Surrogate-model predictions

1. orthorhombic AlGaN2(100) [wurtzite (11-20)] grown on tetragonal lutetium phosphate (110): surrogate r2SCAN+rVV10 interfacial work of separation 1.2 J/m2
2. tetragonal Y2BiO2(103) grown on B32 LiGa(110): surrogate r2SCAN+rVV10 interfacial work of separation 1 J/m2